Estimates from a network trained on simulations for materials that may not exist:

formula  symmetry  system  theory  remark  result
amorphous SiO2-doped ZrO2 (15 mol% SiO2)  -  -  ML-r²SCAN+rVV10  a learned potential made the glass  E_form -3.55 eV per atom
Na3S6SbY2  P2  -  ML-DFT (r2SCAN)  -  valence-band hole effective mass 1.18 mₑ
amorphous Hf0.67Sc0.33O0.73N0.73  -  -  ML-DFT (r2SCAN)  a learned potential made the glass  static k value 24.6
C11H9F2NO2(011) slab  P-1  -  ML-DFT (r2SCAN)  -  surface energy γ 0.07 J m-2
OSe2Y2  Pnma  N substituting for O, at the defect's most favorable μ limit  ML-r²SCAN+rVV10 with HSE06 band edges  further charges may be stable  defect formation energy E^f for a mid-gap Fermi level 0.68 eV
MgN6P2Zn3  Pc  -  ML-DFT (r2SCAN)  without LO-TO splitting  highest Γ-point phonon frequency 988 cm⁻¹
B4Sc2Sr6Te15  C2  -  ML-DFT (r2SCAN)  -  static relative permittivity 14.2
elemental manganese  P6_3/mmc  single sulfur impurity atom  ML-DFT (r2SCAN)  -  solution enthalpy referenced to the pure solute element -0.26 eV